interface of Si0.15625Ge0.71875Sn0.125 with Al0.1875Ga0.8125As, (001) orientation, at the in-plane lattice constant of In0.3125Al0.6875P
functional: ML-HSE06 + SOC
remark: this method failed a lab check
band offset VBM(Si0.15625Ge0.71875Sn0.125) − VBM(Al0.1875Ga0.8125As): 0.8 eV